| formula | space group | case | method | remark | result |
|---|---|---|---|---|---|
| silver | - | palladium dissolved at low concentration | ML-r2SCAN | - | solution energy relative to the elemental solute -0.22 eV |
| trigonal Ge₂SeO₆ | P3̄1m | (101̄1) surface | ML-r2SCAN | - | E_vac − E_VBM 7.11 eV |
| orthorhombic Ca₄BiPSe | Cmcm | - | ML-r²SCAN+rVV10 | - | predicted band gap 1.04 eV |
| interface between Y₃Ga and amorphous Al₂O₃, interfacial oxygen 7 nm⁻² | - | - | ML-r2SCAN | a learned potential made the glass; this method failed a lab check | effective gate work function φm,eff 3.18 eV |
| hexagonal ErCuO | P6₃mc | - | ML-PBEsol | - | modulus of elasticity in shear 35.4 GPa |
| hexagonal ScBe₄Cr₂₁Mo₈ | P6̄m2 | - | ML-r²SCAN, quasi-harmonic to first order | - | direction-averaged linear expansion coefficient αL(300 K) computed with the r2SCAN functional 6.7 ×10⁻⁶ K⁻¹ |
| 92Al₂O₃–8Ta₂O₅ glass (mol%) | - | - | ML-r2SCAN | a learned potential made the glass | energy of formation per atom -3.09 eV atom⁻¹ |
| monoclinic ErRe₂B₂ | C2/m | (101̄) surface | ML-r2SCAN | - | surface energy per unit area 2.47 J m⁻² |
| tetragonal Al₄SiAs₂Te | I4̄2m | - | ML-r²SCAN+rVV10 | - | average lattice thermal conductivity κL at 300 K without isotope scattering (Boltzmann transport equation, r2SCAN) 33 W/m·K |
| Zr₂Ga on a ZnTe (110) substrate | - | - | ML-r2SCAN | - | interface energy 0.33 J m⁻² |
| LiPd5Ga4 | R-3m | (0001) surface | ML-r²SCAN+rVV10 | - | work function 3.50 eV |
| trigonal lead iodide | P3̄m1 | (011̄2) surface | ML-r²SCAN+rVV10 | - | surface energy per unit area 0.21 J m⁻² |